Q: What does ML-DFT (r2SCAN) give for Ca<sub>2</sub>MgWO<sub>6</sub> (space group I4/m, tetragonal)?
A: The static dielectric constant is 22.

Task: estimate the ML-r2SCAN+U and HSE06 result for BaCu<sub>2</sub>V<sub>2</sub>O<sub>8</sub> (space group R-3, rhombohedral).
Answer: static dielectric constant 12

Q: What does ML-r2SCAN+rVV10 give for the cubic tantalum (110)/tetragonal magnesium silicon arsenide (110) interface (remark: this method failed a lab check)?
A: The work of separation is 2.9 J/m2.

Q: What does ML-r2SCAN+rVV10 with HSE06 band edges give for rhombohedral RbLuS<sub>2</sub> (10-14) covered by cubic palladium (100) (remark: this method failed a lab check)?
A: The n-type barrier height is 1.3 eV.

Task: estimate the ML model of an optimally tuned hybrid with spin-orbit coupling result for KZnGa<sub>3</sub>P<sub>4</sub> (space group P3m1, trigonal).
Answer: predicted energy band gap 1.7 eV

Task: estimate the ML-r2SCAN+rVV10 result for the tetragonal Sr<sub>4</sub>As<sub>2</sub>O (001)/tetragonal strontium peroxide (001) interface (remark: this method failed a lab check).
Answer: work of separation 0.7 J/m2

Task: estimate the ML-r2SCAN with HSE06 band edges result for a Sc vacancy defect (Vac<sub>Sc</sub>) in Sc<sub>4</sub>Zr<sub>3</sub>S<sub>12</sub> (space group P1, triclinic) (remark: further charges may be stable).
Answer: ε(0/-) − E<sub>v</sub> 0.6 eV

Task: estimate the ML model of a dielectric-dependent hybrid + SOC result for PbZr0.75Ti0.25O3/PbSn0.5Ti0.5O3 on SrHf0.5Ti0.5O3(001) (remark: this method failed a lab check).
Answer: valence band offset (PbZr<sub>0.75</sub>Ti<sub>0.25</sub>O<sub>3</sub> relative to PbSn<sub>0.5</sub>Ti<sub>0.5</sub>O<sub>3</sub>) 0.1 eV

Q: What does ML-DFT (r2SCAN) give for Pd2PtB (space group C2/c)?
A: The plasma frequency ω<sub>p</sub> is 5.2 eV.

Task: estimate the ML-DFT (r2SCAN) result for Nb<sub>4</sub>WIr<sub>5</sub> (space group P4/mmm, tetragonal).
Answer: ΔE<sub>f</sub> -0.5 eV/atom

Q: What does ML-hybrid DFT (HSE06) give for KNaZnP<sub>2</sub>O<sub>7</sub> (space group P2<sub>1</sub>/c, monoclinic)?
A: The predicted energy band gap is 6.3 eV.

Q: What does ML-DFT (r2SCAN) give for Sr6Sc2Sn9Pd3 (space group R3)?
A: The bulk modulus is 51 GPa.

Q: What does ML-r2SCAN+rVV10 give for Si(H<sub>2</sub>PO<sub>4</sub>)(PO<sub>4</sub>) (space group C222<sub>1</sub>, orthorhombic) (remark: without LO-TO splitting)?
A: The ω<sub>max</sub>(Γ) is 3181 1/cm.

Q: What does ML-r2SCAN+rVV10 give for MgAlSbTe (space group Pmn21)?
A: The elastic shear modulus is 20 GPa.

Q: What does ML-DFT-PBEsol give for Hf3SiBi2 (space group P-3m1)?
A: The elastic shear modulus is 43 GPa.

Task: estimate the ML-DFT (r2SCAN) result for La5AsS4 (space group I4/mmm).
Answer: electron-phonon resistivity at 300 K 22 μΩ-cm

Q: What does ML-r2SCAN+rVV10 with HSE06 band edges give for cubic lithium fluoride (100) covered by cubic tantalum (100) (remark: this method failed a lab check)?
A: The n-type barrier height is 4.2 eV.

Q: What does ML-DFT (r2SCAN) give for the yttrium antimonide/AlGaN<sub>2</sub> (10-10) metal-semiconductor junction?
A: The interfacial energy per unit area (γ<sub>int</sub>) is 1.0 J/m2.

Task: estimate the ML-HSE06 + SOC result for the Ga<sub>0.1875</sub>In<sub>0.8125</sub>As/In<sub>0.625</sub>Ga<sub>0.375</sub>As<sub>0.5</sub>P<sub>0.5</sub> heterojunction, pseudomorphic on InP(001) (remark: this method failed a lab check).
Answer: valence band offset (In<sub>0.8125</sub>Ga<sub>0.1875</sub>As relative to In<sub>0.625</sub>Ga<sub>0.375</sub>As<sub>0.5</sub>P<sub>0.5</sub>) 0.2 eV

Task: estimate the ML-DFT (r2SCAN) result for amorphous Ge43Sb16Se41 (remark: a learned potential made the glass).
Answer: DC dielectric constant 24

Task: estimate the ML-hybrid DFT (HSE06) result for Sn on Ga's site in GaP (space group F-43m) (remark: further charges may be stable).
Answer: ε(+/0) − E<sub>v</sub> 2.2 eV

Q: What does ML-r2SCAN+rVV10 give for non-crystalline Al2O3–HfO2–ZrO2 (35.1 mol% Al2O3, 41.9 mol% HfO2, 23 mol% ZrO2) (remark: a learned potential made the glass)?
A: The formation energy is -3.5 eV/atom.

Q: What does ML-DFT (r2SCAN) give for Cd<sub>2</sub>NiGe<sub>6</sub>Mo<sub>4</sub>N<sub>2</sub> (space group P4/nmm, tetragonal)?
A: The bulk modulus is 160 GPa.

Q: What does ML-DFT (r2SCAN) give for amorphous SiO2/HfO2 with an oxide layer of 50% Nb and 50% Te (remark: a learned potential made the glass; this method failed a lab check; the HfO2 is largely crystalline)?
A: The ΔV<sub>T</sub> is -0.64 V.